Neural-network predictions (not first-principles results):

Calculations on the C11b TaNi$_{2}$(001)/cubic PoO$_{2}$(110) interface with ML-r²SCAN+rVV10 (remark: this method failed a lab check) yield a work per unit area to separate the interface into two free surfaces of 2.7 J m⁻². Calculations on the cubic ScAl$_{3}$(110)/PbFCl-type LaSF(001) interface with ML-r²SCAN+rVV10 (remark: this method failed a lab check) yield a work per unit area to separate the interface into two free surfaces of 1.2 J m⁻². With ML-r²SCAN+rVV10, we obtain for the tetragonal Nb$_{5}$Si$_{3}$(110)/cubic InSb(110) interface (remark: this method failed a lab check) a work per unit area to separate the interface into two free surfaces of 2.3 J m⁻². Calculations on Fd-3m Fe3O4(111) on R-3m Bi(01-12), fit 2 with ML-r²SCAN+rVV10 (remark: this method failed a lab check) yield a work per unit area to separate the interface into two free surfaces of 0.9 J m⁻².